Machine-learning estimates for real and hypothetical materials

* La2ZrVO6 (P21/c, No. 14), at 300 kelvin: ML-r2SCAN+U C_V 2.52 MJ/(m³ K)
* La3AlVSe7 (P63, No. 173), at 300 kelvin: ML-r2SCAN+rVV10 C_V 1.53 MJ/(m³ K)
* ZnCd2GeSb2Te7 (P-1, No. 2), at 300 kelvin: ML-r2SCAN+rVV10 C_V 1.26 MJ/(m³ K)
* Bi2OS2 (P4/nmm, No. 129), at 300 kelvin: ML-r2SCAN+rVV10 C_V 1.77 MJ/(m³ K)
* MgLa2PdO6 (P21/c, No. 14), at 300 kelvin: ML-r2SCAN C_V 2.67 MJ/(m³ K)
* CdZnSb2 (P212121, No. 19), at 300 kelvin: ML-r2SCAN+rVV10 C_V 1.50 MJ/(m³ K)
* BiTaO4 (bismuth tantalate) (I41/amd, No. 141), at 300 kelvin: ML-r2SCAN C_V 2.19 MJ/(m³ K)
* K23Cd4NiSb11 (P1, No. 1), at 300 kelvin: ML-r2SCAN+rVV10 C_V 1.08 MJ/(m³ K)